{"compound": "Sc4Sn3Al", "space_group": "P4/mmm", "system": "V_Sn^{×}, tin-rich environment", "method": "ML-r2SCAN", "defect formation energy [eV]": 1.58}
{"compound": "CuGa2AsS2", "space_group": "I-4m2", "method": "ML-r2SCAN", "directionally averaged lattice thermal conductivity κl at 300 K for a monoisotopic composition (Peierls–Boltzmann equation, r2SCAN) [W/m·K]": 10.1}
{"compound": "YSnSi", "space_group": "Cmcm", "method": "ML-r2SCAN", "room-temperature resistivity [micro-ohm cm]": 17.2}
{"compound": "BaFe2Al9", "space_group": "P6/mmm", "method": "ML-r2SCAN", "room-temperature resistivity [micro-ohm cm]": 48}
{"compound": "cubic CeO2 (111) with an orthorhombic LaOS (110) overlayer", "method": "ML-r²SCAN+rVV10", "remark": "this method failed a lab check", "interface separation energy [J m-2]": 0.78}
{"compound": "SrMgMnF6", "space_group": "C2/c", "method": "ML-r²SCAN+U", "enthalpy of formation [eV per atom]": -3.65}
{"compound": "Zr (0001)/1L WSSe (Se side down) junction", "method": "ML-r²SCAN+rVV10", "rigid work of separation [J m-2]": 1.70}
{"compound": "amorphous SiO2/HfO2 stack with an oxide layer whose cations are 75% strontium and 25% sodium", "method": "ML-r2SCAN", "remark": "a learned potential made the glass; this method failed a lab check; the HfO2 is largely crystalline", "shift in threshold voltage [V]": -1.323}
{"compound": "titanium silicon aluminum oxide glass (Si/(Ti+Si+Al) = 0.16, Al/(Ti+Si+Al) = 0.12)", "method": "ML-r²SCAN with HSE06's shift", "remark": "a learned potential made the glass; this method failed a lab check", "predicted Tauc optical gap [eV]": 4.15}
{"compound": "Zn6GeTe8", "space_group": "Imm2", "method": "ML-HSE06", "predicted band-gap energy [eV]": 0.47}
{"compound": "amorphous SiO2/HfO2 stack with an oxide layer whose cations are 75% thorium and 25% titanium", "method": "ML-r2SCAN", "remark": "a learned potential made the glass; this method failed a lab check; the HfO2 is largely crystalline", "shift in threshold voltage [V]": -0.299}
{"compound": "interface of InP0.25As0.75 with Si0.6875Ge0.21875Sn0.09375, (110) orientation, at the in-plane lattice constant of GaAs", "method": "ML-HSE06 with spin–orbit coupling", "remark": "this method failed a lab check", "Ev(InAs0.75P0.25) - Ev(Si0.6875Ge0.21875Sn0.09375) [eV]": 0.09}
{"compound": "AgSmNiTeO6", "space_group": "Pc", "method": "ML-r²SCANh", "enthalpy of formation [eV per atom]": -1.75}
{"compound": "SiTaAlON glass (25 at.% Si, 7.6 at.% Ta, 3.6 at.% Al, 42.8 at.% O and 21.1 at.% N)", "method": "ML-r2SCAN", "remark": "a learned potential made the glass", "ΔE_form [eV per atom]": -2.21}
{"compound": "Li2BeCl4", "space_group": "I-4m2", "system": "temperature: 300", "method": "ML-r²SCAN+rVV10", "directionally averaged lattice thermal conductivity κl at 300 K for a monoisotopic composition (Peierls–Boltzmann equation, r2SCAN) [W/m·K]": 2.57}
{"compound": "Hf-terminated orthorhombic perovskite-type SrHfO3 (010) covered by Sb (0001)", "method": "ML-r²SCAN+rVV10 with HSE06 band edges", "Schottky barrier height for electrons [eV]": 3.36}
{"compound": "Y3Mn2Ga9", "space_group": "R-3", "method": "ML-r2SCAN", "predicted band-gap energy [eV]": 0.00}
{"compound": "copper metavanadate", "space_group": "P21/c", "system": "one copper and one vanadium atom with their lattice sites swapped, charge: 0", "method": "ML-r2SCAN", "defect formation energy E_form of a closely spaced antisite pair [eV]": 1.90}
{"compound": "interface of In0.8125Ga0.1875As0.5625P0.4375 with In0.8125Al0.1875As0.625P0.375, (001) orientation, at the in-plane lattice constant of InAs", "method": "ML-HSE06 with spin–orbit coupling", "remark": "this method failed a lab check", "Ev(In0.8125Ga0.1875As0.5625P0.4375) - Ev(In0.8125Al0.1875As0.625P0.375) [eV]": 0.09}
{"compound": "Hf2TeO6", "space_group": "C2/m", "system": "Nb_Hf", "method": "ML-r²SCAN+rVV10 with HSE06 band edges", "remark": "further charges may be stable", "trap level Et − Ev (0/−) [eV]": 2.93}
{"compound": "SiTiON glass (32.4 at.% Si, 4 at.% Ti, 45.2 at.% O and 18.4 at.% N)", "method": "an ML model of a learned potential", "ρ [g/cm³]": 2.60}
{"compound": "K2FePuO6", "space_group": "Fm-3m", "method": "ML-r²SCAN+U and HSE06", "static dielectric constant": 25.9}
{"compound": "LiBi3S5", "space_group": "C2/m", "system": "(10-1) surface", "method": "ML-r2SCAN", "specific surface energy [J m-2]": 0.28}
{"compound": "Sc4IrPd2Zn", "space_group": "R-3m", "method": "ML-r2SCAN", "shear modulus of elasticity [GPa]": 46.0}